Estimates from a network trained on simulations

1. CdO2Zn [Pna2_1], Mg incorporated on the Cd sublattice: ML-hybrid DFT (HSE06) (remark: further charges may be stable) E(1+/0) - E_VBM 0.01 eV
2. a-ZrO2 with a Nb3Sb metal gate: ML-DFT (r2SCAN) (remark: a learned potential made the glass; this method failed a lab check) effective work function 4.05 eV